ML estimates for known or invented materials (not simulated directly):

ML-r2SCAN+U+rVV10 run on Cl6 Cr1 Gd1 (space group C2) finished: conduction-band effective mass = 7 m0
ML-r2SCAN+rVV10 run on 1L WSe₂ contacted by Nb₂CS₂ finished: work of adhesion W_adh for rigid separation = 0.4 J/m2